Compound  Symmetry  Method  N(EF) [per eV per atom]
Hf3ZnAl2  P4/mmm  ML-DFT (r2SCAN)  0.670
Ca2ZnGa2  C2/m  ML-DFT (r2SCAN)  0.555